Properties predicted by machine learning for materials that may not exist (not calculations).

With ML-r²SCAN+U+rVV10, we obtain for Zn₂Cs₃Br₈ (Cc) a mean atomic volume of 37.0 A^3/atom.
Calculations on Cr₆TiSe₈ (R-3) with ML-DFT (r2SCAN) yield a mean atomic volume of 19.9 A^3/atom.
Calculations on Sr₃O₄ (P2₁/c) with ML-DFT (r2SCAN) yield a mean atomic volume of 16.2 A^3/atom.
With ML-DFT (r2SCAN), we obtain for CdLiNaO₂ (C2/c) a mean atomic volume of 12.4 A^3/atom.
Calculations on In₂AlFe₂ (Amm2) with ML-DFT (r2SCAN) yield a mean atomic volume of 17.1 A^3/atom.
Calculations on IrAl₂CaO₆ (P2/c) with ML-DFT (r2SCAN) yield a mean atomic volume of 11.0 A^3/atom.
Calculations on In₆RbCs₂ (P4/mmm) with ML-DFT (r2SCAN) yield a mean atomic volume of 40.2 A^3/atom.
Calculations on FeRh5Al2 (I4/mmm) with ML-DFT (r2SCAN) yield a mean atomic volume of 13.4 A^3/atom.
With ML-DFT (r2SCAN), we obtain for Ta₃V₂C (P4₃32) a mean atomic volume of 14.5 A^3/atom.
With ML-r²SCAN+rVV10, we obtain for KNaRh4Cu2Si4 (Fmm2) a mean atomic volume of 17.0 A^3/atom.
With ML-r²SCAN+rVV10, we obtain for HfMg₃Cs₂Se₆ (P2₁/c) a mean atomic volume of 29.0 A^3/atom.
With ML-DFT (r2SCAN), we obtain for Mn₈Ta₁₂C₁₉ (P2/m) a mean atomic volume of 10.7 A^3/atom.
With ML-DFT (r2SCAN), we obtain for Ba7LaAl16Se32 (P1) a mean atomic volume of 28.2 A^3/atom.
Calculations on BaNb₃F₁₂ (P6₃/m) with ML-DFT (r2SCAN) yield a mean atomic volume of 16.0 A^3/atom.
Calculations on V₃TeSi₇ (P3m1) with ML-r²SCAN+U+rVV10 yield a mean atomic volume of 15.3 A^3/atom.
With ML-DFT (r2SCAN), we obtain for Zn₃Ni₂Mg (P6/mmm) a mean atomic volume of 14.0 A^3/atom.
Calculations on Sr4Nb4O11 (C2/m) with ML-hybrid DFT (HSE06) yield a mean atomic volume of 13.5 A^3/atom.
Calculations on MoLuLaO₇ (C2/c) with ML-r²SCAN+rVV10 yield a mean atomic volume of 14.2 A^3/atom.
Calculations on Bi₂Sb₆Te₅Se (R-3m) with ML-r²SCAN+D4 yield a mean atomic volume of 32.8 A^3/atom.
With ML-DFT (r2SCAN), we obtain for AuNb₆Ti (Amm2) a mean atomic volume of 17.6 A^3/atom.
Calculations on MgAl2SiN4 (P21) with ML-hybrid DFT (HSE06) yield a mean atomic volume of 10.4 A^3/atom.
Calculations on AlFeLi₂O₄ (Pc) with ML-r²SCAN+U yield a mean atomic volume of 10.5 A^3/atom.
Calculations on Y2Ti2Ge3 (C2/m) with ML-DFT (r2SCAN) yield a mean atomic volume of 20.3 A^3/atom.
Calculations on BaSc4O4(AsO4)2 (R3m) with ML-r²SCAN+U yield a mean atomic volume of 14.0 A^3/atom.
Calculations on In3Rh3CuZn2 (R-3c) with ML-DFT (r2SCAN) yield a mean atomic volume of 16.2 A^3/atom.
Calculations on Sn₃ZnHf₅ (P6₃/mcm) with ML-r²SCAN+rVV10 yield a mean atomic volume of 20.3 A^3/atom.
With ML-DFT (r2SCAN), we obtain for Pd₁₂Y₄P (I4mm) a mean atomic volume of 17.3 A^3/atom.
Calculations on Pt₂In₃MgSr₂ (Cmcm) with ML-DFT (r2SCAN) yield a mean atomic volume of 24.5 A^3/atom.
With ML-DFT (r2SCAN), we obtain for InSbO2 (P63/mmc) a mean atomic volume of 16.2 A^3/atom.
With ML-HSE06+D3, we obtain for CsCTeF3 (P21/c) a mean atomic volume of 22.9 A^3/atom.
Calculations on CoFe₃Ta₂ (P6₃/mmc) with ML-DFT (r2SCAN) yield a mean atomic volume of 13.3 A^3/atom.
Calculations on In₄Pd₃La (P4/mmm) with ML-DFT-PBEsol yield a mean atomic volume of 21.3 A^3/atom.